Approximate values from a learned model for real and hypothetical materials:

With ML-r2SCAN+rVV10, we obtain for melt-quenched amorphous Se-W (7 at.% W, balance Se) (remark: a learned potential made the glass) a Young's modulus of 12.9 GPa.

With ML-r2SCAN+rVV10, we obtain for melt-quenched amorphous Se-Ge-Sn (44 at.% Ge and 6 at.% Sn, balance Se) (remark: a learned potential made the glass) a formation energy of -0.15 eV atom⁻¹.

Calculations on ZnSi3 on a-ZrO2 with ML-r2SCAN (remark: a learned potential made the glass; this method failed a lab check) yield a WF_eff of 3.83 eV.

Calculations on the Sr_Hg defect in SrHg4F10 (I4/m) with ML-r2SCAN with HSE06 band edges (remark: further charges may be stable) yield an E(+/0) - E_VBM of 0.71 eV.

With ML-r2SCAN, we obtain for Na6Li3AsP2 (C2/c) an electronic dielectric permittivity εel (r2SCAN meta-GGA) of 6.21.

Calculations on tantalum nitride (100) [Fm-3m] with a PtCoO2(0001) [R-3m] overlayer, fit 2 with ML-r2SCAN+rVV10 (remark: this method failed a lab check) yield a W_sep of 5.39 J/m^2.

With ML-r2SCAN+rVV10, we obtain for Cr3V2(103) surface (I4/mmm) a WF of 4.17 eV.

With ML-r2SCAN, we obtain for V2Co3Ir3 (Pmmm) a formation energy from the elements of -0.29 eV atom⁻¹.

Calculations on a single antimony impurity atom in bismuth (Bi) (R-3m) with ML-r2SCAN+rVV10 yield a heat of solution ΔH_sol from the pure element of 0.09 eV.

With ML-r2SCAN+rVV10 with HSE06 band edges, we obtain for GST124(0001) [R-3m] covered by thorium disulfide (001) [Pnma] a barrier height for holes going from the film to the substrate of -0.49 eV.

Calculations on K6PoTe3Pt2O18 (R3m) (at 300 K) with ML-r2SCAN yield a phonon thermal conductivity of the isotopically pure crystal of 1.76 W/mK.

Calculations on Y4Zr3Te12(111) surface (P-1) (from the bulk band edges) with ML-r2SCAN yield an ionisation energy of 5.12 eV.